# Predictions of a model fitted to DFT for known or invented materials (not calculations)

At the ML-r2SCAN+U level, MgMn2O9P2 (#5) shows a shear modulus of 41.3 GPa.

At the ML-r²SCAN level, Cu6NbSnS8 (F-43m) shows a shear modulus of 22.8 GPa.